Surrogate-model predictions

S on O's site next to interstitial Ni in baddeleyite-type HfO2 was studied in ML-estimated HSE06, where its binding energy (attraction positive) for S_O(+2) + Ni_i(+2) → S_O–Ni_i(+4) equals -0.3 eV.